Ti(0001) on Si2N2O(010) (sinoite structure) | ML-r2SCAN+rVV10 (remark: this method failed a lab check) | W_sep 3.6 J/m2
Ag(111) on YAlO3(010) (orthorhombic perovskite structure) | ML-r2SCAN+rVV10 (remark: this method failed a lab check) | W_sep 1.4 J/m2
fluorite-type CoSi2(110)/Fe(110) interface | ML-r2SCAN+rVV10 (remark: this method failed a lab check) | W_sep 4.4 J/m2
rock salt-type BaO(001)/Au(001) interface | ML-r2SCAN+rVV10 (remark: this method failed a lab check) | W_sep 0.9 J/m2